Estimates for ideal, clean interfaces

crystal	functional	remark	work of separation [J/m²]
tetragonal Na2HgO2(001) with an orthorhombic TiGe2(111) overlayer	ML-estimated r²SCAN+rVV10	this method failed a lab check: work of separation	0.41
CuPd(110) on Pd2Si(11−21) (Fe2P structure)	ML-estimated r²SCAN+rVV10	this method has passed no lab check, and failed one on pairs that react	3.25
cubic RuAl(111) with a monoclinic TaSb2(001) overlayer	ML-estimated r²SCAN+rVV10	-	4.52
polar orthorhombic ZrO2(100) with a tetragonal Ir3Si(001) overlayer	ML-estimated r²SCAN+rVV10	this method failed a lab check: work of separation	1.83
tetragonal Ba2Nb5O9(001) with a cubic Ti2C(100) overlayer	ML-estimated r²SCAN+rVV10	-	3.39
Pa-3 PdAs2(100) on Pm-3m Cu3Au(100)	ML-estimated r²SCAN+rVV10	-	2.52
orthorhombic MoGe2(100) with a hexagonal ScTe(10-10) overlayer	ML-estimated r²SCAN+rVV10	-	1.06
tetragonal CuBSe2(110) with a cubic V3Sn(100) overlayer	ML-estimated r²SCAN+rVV10	this method failed a lab check: work of separation	1.64
tetragonal Ba2PbO4(001) with a cubic Mo3Ge(100) overlayer	ML-estimated r²SCAN+rVV10	this method failed a lab check: work of separation	2.5
Ga(010) on Sr-ended SrHfO3(101) (orthorhombic perovskite structure)	ML-estimated r²SCAN+rVV10	this method failed a lab check: a work of adhesion's change between two substrates	0.91
Pbam Y4C5(010) on Fm-3m Pd(100)	ML-estimated r²SCAN+rVV10	-	3.69
P21/m HfSe3(10-1) on Fm-3m Xe(110)	ML-estimated r²SCAN+rVV10	-	0.15
Cu3Au(111)/MoO2(100)	ML-estimated r²SCAN+rVV10	this method has passed no lab check, and failed one on pairs that react	1.65
hexagonal MgB2(0001) with a tetragonal TiAl(101) overlayer	ML-estimated r²SCAN+rVV10	-	5.18
tetragonal ZnSnP2(100) with a cubic Si(100) overlayer	ML-estimated r²SCAN+rVV10	-	1.55
cubic TbHg(110) with an AlB2-type ThNi2(10-11) overlayer	ML-estimated r²SCAN+rVV10	-	2.49
P63/mmc LaSeF(10-10) on I4/mmm Ba2ZrO4(001)	ML-estimated r²SCAN+rVV10	-	0.85
perovskite Ti3AlN(100) with a hexagonal NiSb(10-10) overlayer	ML-estimated r²SCAN+rVV10	-	1.96
hexagonal CdSe(11-20) with a rhombohedral CuRhO2(10-14) overlayer	ML-estimated r²SCAN+rVV10	-	0.94
hexagonal BeO(10-10) with a trigonal CaSb2O6(11-20) overlayer	ML-estimated r²SCAN+rVV10	-	1.56
cubic MgRh2O4(110) with an orthorhombic Ag2SeO4(011) overlayer	ML-estimated r²SCAN+rVV10	-	1.74
orthorhombic LaInO3(001) with a face-centered cubic Pd(110) overlayer	ML-estimated r²SCAN+rVV10	this method failed a lab check: work of separation	1.71
orthorhombic Pt2Ge3(001) with a tetragonal Pt2Si(101) overlayer	ML-estimated r²SCAN+rVV10	-	2.17
In(101)/CoSi2(111)	ML-estimated r²SCAN+rVV10	this method has passed no lab check, and failed one on pairs that react	1.83